Output of a DFT surrogate for known or invented materials

We ran ML-r2SCAN meta-GGA on RbKNaTlF6 (P2_1/c, #14) and found that its electronic permittivity is 2.14.